Rough figures, taken from calculations and perturbed at random

Crystal	Space group	System	Functional	Remark	Result
CuAu-I ordered InGaAs2	P-4m2	Te on As's site next to Te on As's site, an ordered alloy	approximate HSE06	-	binding energy of the neutral pair -0.24 eV
Cu2O	-	+1 state of interstitial Na, cuprite	approximate r2SCAN	-	rate-limiting migration barrier (in all three dimensions) 0.06 eV
C	Fd-3m	nearest-neighbor pair of a beryllium atom occupying a carbon site and aluminum on the carbon site	approximate HSE06	-	binding energy of the pair in charge state -1 4.98 eV
monoclinic HfO2	P21/c	Al occupying one Hf site immediately neighbouring one N atom in place of a host O atom	approximate HSE06	-	binding energy (positive if they attract) (Al_Hf(-1) + N_O(-1) → Al_Hf–N_O(-2)) -0.3 eV
wurtzite GaN	-	Sn_Ga-V_Ga complex	approximate HSE06	-	transition level for -1/-2 relative to the VBM 1.78 eV
β-Ga2O3	C2/m	N-on-O substitution immediately neighbouring Cl at a site normally held by O	approximate HSE06	-	location of ε(+1/0) above the valence band edge 2.46 eV
Si2N2O	Cmc21	Ag atom at an interstitial site with charge +1, orthorhombic	approximate HSE06	-	migration energy (along [0 0 1]) 0.59 eV
zinc-blende ZnS	-	substitutional Cl on the S sublattice next to Cl replacing a S atom	approximate HSE06	-	binding energy (positive if they attract) (Cl_S(+1) + Cl_S(+1) → Cl_S–Cl_S(+2)) -0.84 eV
HfSiO4	I41/amd	Si on the Hf site next to an O vacancy	approximate HSE06	-	location of ε(0/-1) above the valence band edge 4.69 eV
Hf0.5Zr0.5O2 in hafnia's polar orthorhombic form, with Hf and Zr in alternate (001) planes	-	La replacing a Zr atom	approximate HSE06	the host may rearrange around La_Zr(+1); the host may rearrange around La_Zr(+2)	E(+2/+1) − E_VBM 0.37 eV
zinc-blende BAs	-	single As vacancy directly beside C at a site normally held by As	approximate HSE06	C_As–v_As(0) can rearrange into a lower defect; C_As–v_As(-1) can rearrange into a lower defect	thermodynamic 0/-1 level above the valence band 1.53 eV
4H-SiC	-	C vacancy beside P in place of one Si atom	approximate HSE06	-	neutral binding energy 2.54 eV
wurtzite AlN	-	Ge on Al's site next to Ti on Al's site	approximate HSE06	-	binding energy (Fermi level at the conduction band's bottom) 0.32 eV
2H-WSe2	-	substitutional N on the Se sublattice paired with Ta replacing a W atom	approximate HSE06	-	distance of the -1/-2 level below the conduction band 0.73 eV
LaAlO3	R-3c	Zn migration by the interstitial mechanism, rhombohedral, charge +2	approximate HSE06	-	diffusion barrier (in all three dimensions) 0.85 eV
α-SnO	-	Na on the Sn site beside an In atom occupying a Sn site	approximate HSE06	-	defect-pair binding energy for In_Sn(-1) + Na_Sn(-1) + 2 h⁺ → In_Sn–Na_Sn(0) -0.24 eV